Estimates from a network trained on simulations for real and hypothetical materials (not first-principles results)

ML-r2SCAN and r2SCAN+rVV10 gives Ba₂YBTe₅ (P1̄) a static ε_r of 14.

ML-r2SCAN+rVV10 predicts that amorphous Si₀.₅₆Al₀.₃₆Ca₀.₀₈OxNy (N/(N+O) = 0.5) (remark: a learned potential made the glass) has a formation energy E_f of -2.1 eV per atom.